Output of a DFT surrogate for real and hypothetical materials (not first-principles results)

| formula | symmetry | case | functional | remark | result |
|---|---|---|---|---|---|
| triclinic C13H14O6 | #2 | - | ML-r²SCAN | - | predicted energy gap 2.98 eV |
| β-(AlxIn1−x)2O3 (x = 0.75)/β-(InxGa1−x)2O3 (x = 0.125) interface grown on β-Al0.5Ga1.5O3(010) | - | - | an ML model of a dielectric-dependent hybrid + spin-orbit coupling | this method failed a lab check | conduction band lineup (β-In0.25Ga1.75O3 measured from β-Al1.5In0.5O3) -1.05 eV |
| orthorhombic Au9Cu9Ir4Ta3Zn4 | #35 | interstitial Au (Au_i) diffusion, path: the easiest | ML-r²SCAN on a learned potential's paths | - | diffusion barrier 0.33 eV |
| amorphous zirconium yttrium lanthanum oxide (Y/(Zr+Y+La) = 0.31, La/(Zr+Y+La) = 0.12) | - | - | ML-r²SCAN+rVV10 | a learned potential made the glass | mass density 5.51 g/cm^3 |
| monolayer SnS2 on HfN(100) | - | - | ML-r²SCAN+rVV10 | - | unrelaxed work of adhesion 3.77 J/m^2 |
| CsKAu6F20 | Pmc21 | - | ML-HSE06 | - | predicted energy gap 4.04 eV |
| CdGeAs2(101)/SnNb2O6(100) interface | - | - | ML-r²SCAN+rVV10 with HSE06 band edges | - | valence band lineup (CdGeAs2 measured from SnNb2O6) 1.02 eV |
| bilayer of PtBr2 | - | - | ML-r²SCAN+rVV10 | this method failed a lab check | work of separation W_sep 0.270 J/m^2 |